Rough figures, taken from calculations and perturbed at random.

For N(O)–N(O) in tetragonal germanium dioxide, the pairing energy (> 0 is attractive) for N(O)[0] + N(O)[+3] ⇌ (N(O)-N(O))[+3] at the approximate HSE06 level of theory is 2.7 eV.
What does approximate r2SCAN give for the (+2/0) level relative to the valence band maximum of F(O)–Hᵢ in cubic scandium oxide (Ia3̄, No. 206)? 2.48 eV.
The (−3/−5) level relative to the valence band maximum for B(Be)–V(Be) in wurtzite beryllium oxide (P6₃mc, No. 186) (remark: some electrons of B_Be–v_Be(-5) may be the host's own; B_Be–v_Be(-5) may not be converged), according to approximate PBE0, is about 9.83 eV.
For reference, the approximate r2SCAN metastable (−2/−3) level relative to the valence band maximum for Mg(Hf)–Ta(Hf) in ferroelectric orthorhombic hafnium oxide is about 4.59 eV.
Approximate r2SCAN predicts the E(solute at interface) − E(solute in bulk GaAs) for interfacial Mg occupying Al or Ga lattice sites in the Al₀.₅Ga₀.₅As/GaAs(001) heterostructure (0.78×10¹⁴/cm²) to be -0.01 eV.
In approximate r2SCAN, the migration barrier for 3D percolation associated with vacancy-assisted diffusion of substitutional Ga on B sites in zinc blende boron nitride (-3 charge state) is 3.05 eV.
The pairing energy (> 0 is attractive) for N(O)[+4] + V(O)[+2] ⇌ (N(O)-V(O))[+6] obtained with approximate r2SCAN for N(O)–V(O) in C-type scandium oxide (remark: N_O–v_O(+6) may not be converged) is -1.29 eV.
Based on approximate r2SCAN, the grain-boundary segregation free energy ΔG_seg for Pb in W at 650 K is estimated at about -2.10 eV.
For Ga in place of Ge or Si at the interface of Ge on Si(111) (1.95×10¹⁴ per cm²), approximate r2SCAN gives the site energy when replacing a host atom in the second silicon atomic layer, with the main interface site taken as zero as about 0.33 eV.
Approximate HSE06 | a vacancy of Hf next to interstitial Li in monoclinic HfO2 (P21/c) (remark: the host may rearrange around v_Hf–Li_i(+2); a lower state of v_Hf–Li_i(+2) may be missing; the host may rearrange around v_Hf–Li_i(+1)) | (+2/+1) level relative to the valence band maximum | 0.39 eV
For the cubic C(111)/BaSnF₆(112̄0) interface, the band offset VBM(film) − VBM(substrate) expected from approximate r²SCAN+rVV10 with HSE06 band edges is 4.1 eV.
When Li diffusing interstitially in zinc blende boron nitride (+1 charge state) is treated with approximate HSE06, the migration barrier for 3D percolation is 1.7 eV.
Our approximate r²SCAN with HSE06 band edges estimate of the n-type Schottky barrier height for ZnTe(001) covered by Ti₃Pt₅ (remark: this method failed its lab check) is 0.70 eV.
Our approximate r²SCAN (Ansatz, on a learned potential's structure, mesh ang: 32) estimate of the mean segregation energy ΔE_seg per point defect for a Σ9(114) grain boundary in W with substitutional Cl at the loose site is -2.63 eV.
Approximate r²SCAN+rVV10 with HSE06 band edges predicts the p-type Schottky barrier height for monolayer SnSe2 on W(100) (remark: the sheet didn't stay whole; this method failed a lab check: a barrier's change between two contacts, against spectra) to be about 0.9 eV.
Estimated pairing energy (> 0 is attractive) for neutral pair from neutral constituents for B(Ga)–Zn(Ga) in gallium arsenide (approximate HSE06): 0.34 eV.
Modelling C(O)–Fᵢ in monoclinic zirconia (P2₁/c, No. 14) (remark: C_O–F_i(+2) can rearrange into a lower defect; C_O–F_i can rearrange into a lower defect) with approximate HSE06, one finds that the metastable (+2/+1) level's depth below the conduction band minimum is about 1.6 eV.
